Surrogate-model predictions

| Formula | Method | Remark | Work of separation [J/m^2] |
|---|---|---|---|
| PdSi(011) (Pnma) on TiGa₃(101) (I4/mmm) | surrogate r2SCAN+rVV10 | - | 2.4 |
| CdZnTe₂(100) (P4̄m2) [zincblende (110)] on CuAlO₂(011̄2) (R3̄m) | surrogate r2SCAN+rVV10 | - | 0.4 |
| Fm-3m Ni(100) on Fm-3m Na2S(110) | surrogate r2SCAN+rVV10 | this method failed a lab check: work of separation | 1.4 |
| P-31m Ta2N(11-2-1) on P42/mnm FeF2(101) | surrogate r2SCAN+rVV10 | this method failed a lab check: work of separation | 2.1 |
| P21/c NdS2(100) on Pnma SrZrO3(010) | surrogate r2SCAN+rVV10 | - | 1.4 |
| Re(0001)/TiAl-terminated Ti₃AlC(001) interface | surrogate r2SCAN+rVV10 | this method has passed no lab check, and failed one on pairs that react | 4 |
| P63/mmc Tl(10-10) on P4/nmm WO3(001) | surrogate r2SCAN+rVV10 | this method failed a lab check: work of separation | 0.7 |
| Fm-3m Cu(100) on F-43m ScPdSb(110) | surrogate r2SCAN+rVV10 | this method failed a lab check: work of separation | 2.6 |
| Ru(101̄1) (P6₃/mmc) on LaGa₂(101̄1) (P6/mmm) | surrogate r2SCAN+rVV10 | - | 3.3 |
| AgMg(110) on Ti-ended Ti2SC(0001) (211 MAX structure) | surrogate r2SCAN+rVV10 | this method has passed no lab check, and failed one on pairs that react | 2.9 |
| K(110) (Im3̄m) on LaRu₂(111) (Fd3̄m) | surrogate r2SCAN+rVV10 | - | 0.7 |
| Pm-3m LaZn(100) on P4/mmm MnPt(001) | surrogate r2SCAN+rVV10 | - | 3.3 |
| Y₂C₃(110) (I4̄3d) on TiSi₂(001) (Fddd) | surrogate r2SCAN+rVV10 | - | 2.2 |
| Ga(010)/Ta₂C(0001) interface | surrogate r2SCAN+rVV10 | this method has passed no lab check, and failed one on pairs that react | 3.9 |
| Na(110)/VC(110) interface | surrogate r2SCAN+rVV10 | this method has passed no lab check, and failed one on pairs that react | 1.8 |
| Pm-3m YAg(110) on R-3m RbDyO2(0001) | surrogate r2SCAN+rVV10 | this method failed a lab check: work of separation | 0.3 |
| Pm-3m FeNi3(111) on Im-3m Ta(100) | surrogate r2SCAN+rVV10 | - | 4.5 |
| Fe(110) (Im3̄m) on NdB₆(111) (Pm3̄m) | surrogate r2SCAN+rVV10 | - | 3 |
| I4/mcm W2B(001) on Pnnm CrB4(101) | surrogate r2SCAN+rVV10 | - | 5.7 |
| Ti(101̄0) (P6₃/mmc) on ZrSiS(001) (P4/nmm) | surrogate r2SCAN+rVV10 | - | 2.7 |
| BaPd(010) (Cmcm) on Na₂Te(111) (Fm3̄m) | surrogate r2SCAN+rVV10 | this method failed a lab check: work of separation | 0.5 |
| Pt(111) (Fm3̄m) on MgGeN₂(100) (Pna2₁) | surrogate r2SCAN+rVV10 | this method failed a lab check: work of separation | 2.5 |
| CoSi(110) (P2₁3) on Li₂Te(110) (Fm3̄m) | surrogate r2SCAN+rVV10 | this method failed a lab check: work of separation | 0.9 |
| Mg(0001) (P6₃/mmc) on BiOBr(001) (P4/nmm) | surrogate r2SCAN+rVV10 | this method failed a lab check: work of separation | 0.3 |
| Fm-3m ZrN(100) on P-421m BaTe3(100) | surrogate r2SCAN+rVV10 | this method failed a lab check: work of separation | 1.3 |
| ZrAl₃(001) (I4/mmm) on ZrS(001) (P4/nmm) | surrogate r2SCAN+rVV10 | - | 1 |
| I4/mmm Gd2BiO2(101) on R3m NiS(02-21) | surrogate r2SCAN+rVV10 | - | 1.8 |
| Zn(0001) (P6₃/mmc) on Ag₂MoO₄(110) (Fd3̄m) | surrogate r2SCAN+rVV10 | this method failed a lab check: work of separation | 1.1 |
| WB(001) (I4₁/amd) on BaHCl(001) (P4/nmm) | surrogate r2SCAN+rVV10 | this method failed a lab check: work of separation | 0.7 |
| Zr₂Ni(110) (I4/mcm) on NaI(100) (Fm3̄m) | surrogate r2SCAN+rVV10 | this method failed a lab check: work of separation | 0.8 |
| Ga(010)/Si-terminated V₃Si(111) interface | surrogate r2SCAN+rVV10 | this method has passed no lab check, and failed one on pairs that react | 2.8 |
| ZnWO₄(111) (P2/c) on ScNbO₄(111̄) (P2/c) | surrogate r2SCAN+rVV10 | - | 1.3 |